Y3Sc2Ti2BiO13 (P-1) was studied in ML-DFT (r2SCAN), where its integrated IR intensity (strongest peak) equals 2541 km/mol. Within ML-r2SCAN+U and HSE06, monoclinic VSnLa$_2$O$_6$ (P2$_1$/c) is found to have an integrated IR intensity (strongest peak) of 1093 km/mol. rhombohedral RuInBa$_2$O$_6$ (R3) was studied in ML-r2SCAN+U and HSE06, where its integrated IR intensity (strongest peak) equals 3479 km/mol. Within ML-r2SCAN and HSE06, triclinic PtAsF$_6$ (P$\bar{1}$) is found to have an integrated IR intensity (strongest peak) of 719 km/mol. Within ML-r2SCAN+rVV10 and r2SCAN, Zn2CdTe3 (Cc) is found to have an integrated IR intensity (strongest peak) of 165 km/mol. monoclinic Sb$_2$S$_5$ (C2/m) was studied in ML-r2SCAN+rVV10 and r2SCAN, where its integrated IR intensity (strongest peak) equals 1190 km/mol. cubic Cd$_7$HgS$_8$ (F$\bar{4}$3m) was studied in ML-r2SCAN+rVV10 and r2SCAN, where its integrated IR intensity (strongest peak) equals 2924 km/mol. Within ML-DFT (r2SCAN), C7H3Cl2NO (P-1) is found to have an integrated IR intensity (strongest peak) of 1862 km/mol. pyrochlore Mn$_2$Lu$_2$O$_7$ was studied in ML-DFT (r2SCAN), where its integrated IR intensity (strongest peak) equals 5729 km/mol. Within ML-r2SCAN+rVV10 and r2SCAN, rhombohedral UCe$_3$K$_3$S$_8$ (R$\bar{3}$m) is found to have an integrated IR intensity (strongest peak) of 1781 km/mol. SrP2N4 (Cc) was studied in ML-DFT (r2SCAN), where its integrated IR intensity (strongest peak) equals 1687 km/mol. Ho2OS2 (F222) was studied in ML-r2SCAN+rVV10 and r2SCAN, where its integrated IR intensity (strongest peak) equals 583 km/mol. Cs2SbF5 (Cmcm) was studied in ML-DFT (r2SCAN), where its integrated IR intensity (strongest peak) equals 486 km/mol. Y3OPSe2 (C2/m) was studied in ML-DFT (r2SCAN), where its integrated IR intensity (strongest peak) equals 964 km/mol. hexagonal SbTa$_7$O$_{19}$ (P$\bar{6}$c2) was studied in ML-DFT (r2SCAN), where its integrated IR intensity (strongest peak) equals 6935 km/mol. Within ML-DFT (r2SCAN), monoclinic Cd$_6$Zn$_4$Cs$_{10}$O$_{15}$ (C2/m) is found to have an integrated IR intensity (strongest peak) of 2117 km/mol.